Approximate values from a learned model for materials that may not exist

Rb2AsOF5 [I4mm] by ML-r2SCAN => predicted smallest valence-to-conduction band separation at the same k-point 4.10 eV
Rb3Cd2NiF9 [#164] by ML-HSE06 => predicted smallest valence-to-conduction band separation at the same k-point 5.50 eV
Co3Ge2H2O8 [#6] by ML-r²SCAN+U => predicted smallest valence-to-conduction band separation at the same k-point 2.32 eV
YCuTe2 [#160] by ML-PBEsol => predicted smallest valence-to-conduction band separation at the same k-point 1.03 eV
BaSrCaH6 [P1] by ML-r2SCAN => predicted smallest valence-to-conduction band separation at the same k-point 3.18 eV
GaTeF [#58] by ML-HSE06 => predicted smallest valence-to-conduction band separation at the same k-point 2.99 eV
TlLaSnBr6 [#163] by ML-r²SCAN+rVV10 => predicted smallest valence-to-conduction band separation at the same k-point 3.24 eV
SrGeO2 [#1] by ML-HSE06 => predicted smallest valence-to-conduction band separation at the same k-point 2.28 eV
Cs3Mg2SnF9 [P-3m1] by ML-r²SCAN+U => predicted smallest valence-to-conduction band separation at the same k-point 4.87 eV
K9Sn6Cr(PO4)8 [#6] by ML-r²SCAN+U => predicted smallest valence-to-conduction band separation at the same k-point 2.09 eV
Ba4Nb2O9 [#15] by ML-r2SCAN => predicted smallest valence-to-conduction band separation at the same k-point 3.71 eV
Ba2CaZrH2O4 [P4/mbm] by ML-HSE06 => predicted smallest valence-to-conduction band separation at the same k-point 4.36 eV